A fitted model's guesses for known or invented materials:

PtSn deposited on O-terminated diamond (001)
functional: ML-r²SCAN
interfacial energy per unit area (γ_int): -0.94 J/m2

Ti2Ni3Pd3 (R-3m)
functional: ML-r²SCAN
G-modulus: 86 GPa

Ta6InGaCu2 (Pm-3m)
functional: ML-r²SCAN
remark: without LO-TO splitting
ω_max(Γ): 236 cm-1

CeNiB4 (I4/mmm)
functional: ML-PBEsol
room-temperature resistivity: 43.7 μΩ cm

CsAg2TaTe4 (Pna21)
functional: ML-r²SCAN+rVV10
conduction-band effective mass: 1.82 m0

NaMoO2(PO4) (P-1)
functional: ML-HSE06
predicted energy band gap: 4.22 eV

Cu7RuV8O32 (P1), (001) surface, from the bulk band edges
functional: ML-HSE06
valence band maximum below the vacuum level: 7.88 eV

SrMg2As2 (P-3m1), Li on Sr's site, in the growth that favours it most
functional: ML-r²SCAN+rVV10 with HSE06 band edges
remark: further charges may be stable
defect formation energy with E_F halfway between the VBM and CBM: 0.43 eV

Sr2MgMoO6 (P21/c), Sr antisite on the Mg site, in the growth that favours it most
functional: ML-r²SCAN with HSE06 band edges
remark: further charges may be stable
defect formation energy with E_F halfway between the VBM and CBM: 2.14 eV

Ag2ZnSnS4 (I-42m), Ag vacancy defect, in the growth that favours it most
functional: ML-r²SCAN with HSE06 band edges
remark: further charges may be stable
defect formation energy with E_F halfway between the VBM and CBM: 0.44 eV

Bi2O2(SO4) (C2/c), Ru in an interstitial position
functional: an ML model of the study of a defect (r²SCAN, against HSE06's band edges)
remark: further charges may be stable
defect formation energy (DFE) with E_F at the center of the band gap, under defect-favoring growth conditions: 3.84 eV

Mg2Zr7Ga5Pt18 (R3), neutral Ga vacancy defect, Ga-rich
functional: ML-r²SCAN
defect formation enthalpy ΔH_f: 2.01 eV